Surrogate-model predictions

Q: What does ML-predicted r²SCAN+rVV10 give for cubic RuAl(110) deposited on tetragonal CuInSe2(110) (remark: this method failed a lab check: work of separation)?
A: The work of separation is 1.9 J m⁻².

Task: estimate the ML-predicted r²SCAN+rVV10 result for pyrite-type PdSb2(110) deposited on trigonal BeF2(10-11) (remark: this method failed a lab check: work of separation).
Answer: work of separation 0.51 J m⁻²

Task: estimate the ML-predicted r²SCAN+rVV10 result for cubic ZrIr3(111) deposited on fcc Al(111).
Answer: work of separation 4.99 J m⁻²

Task: estimate the ML-predicted r²SCAN+rVV10 result for orthorhombic CaTi2O4(010) deposited on antifluorite Mg2Si(111) (remark: this method failed a lab check: work of separation).
Answer: work of separation 1.25 J m⁻²

Task: estimate the ML-predicted r²SCAN+rVV10 result for rutile IrO2(101) deposited on half-Heusler NbFeSb(110) (remark: this method failed a lab check: work of separation).
Answer: work of separation 3.46 J m⁻²

Task: estimate the ML-predicted r²SCAN+rVV10 result for orthorhombic YGe(111) deposited on chalcopyrite AgAlTe2(101) (remark: this method failed a lab check: work of separation).
Answer: work of separation 0.99 J m⁻²

Task: estimate the ML-predicted r²SCAN+rVV10 result for bcc Ta(111) deposited on cubic YMg(111).
Answer: work of separation 3.02 J m⁻²

Q: What does ML-predicted r²SCAN+rVV10 give for monoclinic Sr2Ru3O10(10-1) deposited on hexagonal MoC(10-10)?
A: The work of separation is 2.64 J m⁻².

Q: What does ML-predicted r²SCAN+rVV10 give for hexagonal TaSi2(10-11) deposited on hexagonal MgTe(10-10) (remark: this method failed a lab check: work of separation)?
A: The work of separation is 0.99 J m⁻².

Q: What does ML-predicted r²SCAN+rVV10 give for cubic HfC(100) deposited on tetragonal CuAu(110)?
A: The work of separation is 2.23 J m⁻².

Q: What does ML-predicted r²SCAN+rVV10 give for MoSi2-type TaNi2(001) deposited on trigonal BaMg2P2(0001) (remark: this method failed a lab check: work of separation)?
A: The work of separation is 2.21 J m⁻².

Q: What does ML-predicted r²SCAN+rVV10 give for cubic CoGa(110) deposited on rhombohedral NaScO2(0001) (remark: this method failed a lab check: work of separation)?
A: The work of separation is 0.68 J m⁻².

Task: estimate the ML-predicted r²SCAN+rVV10 result for rhombohedral B6As(10-11) deposited on wolframite InNbO4(110).
Answer: work of separation 2.29 J m⁻²

Q: What does ML-predicted r²SCAN+rVV10 give for I-4 Zr3Te(110) on Im-3m Ta(100)?
A: The work of separation is 4.02 J m⁻².

Q: What does ML-predicted r²SCAN+rVV10 give for Pm-3m Sc3InN(111) on Pm-3m HfRu(110)?
A: The work of separation is 3.46 J m⁻².

Task: estimate the ML-predicted r²SCAN+rVV10 result for monoclinic Pt3Si(10-1) deposited on tetragonal Sn(100).
Answer: work of separation 2.19 J m⁻²